We used a machine-learned model to estimate what the named method would give for every value below; these are not calculations or measurements. Some random noise has been added.

Evaluating the work of separation (relaxed, with the impurity staying on whichever surface gives the lower energy) for Sb(0001) in contact with PdCoO₂(01-12) across an interface containing 5.8 atoms/nm² of chlorine (remark: this method has passed no lab check, and failed one on pairs that react) with ML-estimated r2SCAN+rVV10 gives 0.9 J/m2.
In this work, the relaxed separation energy per unit area for Ir(001) in contact with TiN(001) across an interface containing 1.0e15 atoms/cm² of manganese (remark: this method has passed no lab check, and failed one on pairs that react) at the ML-estimated r2SCAN+rVV10 level is 4.4 J/m2.
[ML-estimated r²SCAN] The film-substrate work of separation (including relaxation, with the impurity remaining on the surface where it is more stable) for Pd(001) on PbF₂(111) with chlorine impurities at 1.3e15 cm⁻² trapped beneath the film (remark: not checked against measurements) is 0.3 J/m2.
Checked the ML-estimated r²SCAN interfacial work of separation for the Ta(110)/AlN(11-20) junction incorporating 13.1 atoms of oxygen per square nanometre (remark: not checked against measurements) and got 1.3 J/m2.
The ML-estimated r2SCAN+rVV10 functional places the relaxed work of adhesion for C49-structured TiSi₂(001) coated with Al₃Sc(111), with 4.2 magnesium atoms per square nanometre at the boundary (remark: this method has passed no lab check, and failed one on pairs that react) at 1.7 J/m2.
Using ML-estimated r2SCAN+rVV10, we find that the work of separation for the La(001)/GaN(11-20) junction incorporating a sheet density of 2.6e14 sulfur atoms per cm² (remark: this method failed its lab check) is about 2.7 J/m2.
Using ML-estimated r²SCAN, we find that the relaxed separation energy per unit area for the W(110)/TiC(001) stack with hydrogen impurities at 3.6e14 cm⁻² between the layers (remark: not checked against measurements) is about 3.1 J/m2.
ML-estimated r²SCAN predicts the interfacial work of separation (both surfaces relaxed, impurity retained by the one that binds it more strongly) for the Ir(111)-on-Pt-terminated PtCoO₂(0001) interface carrying hydrogen at a coverage of 3/4 ML (remark: not checked against measurements) to be about 2.5 J/m2.
The short answer is that the ML-estimated r2SCAN+rVV10 impurity-modified work of separation for Au(001)/TaN-terminated Ta₂N(10-11) with oxygen at an areal density of 7.8 nm^-2 between film and substrate (remark: this method has passed no lab check, and failed one on pairs that react) is 0.36 J/m2.
For the relaxed work of separation (impurity left on the energetically preferred surface) for CaZrO₃(001) coated with W(110), with 6.5e14 atoms/cm² of chlorine at the boundary (remark: not checked against measurements), the ML-estimated r²SCAN value is 0.2 J/m2.
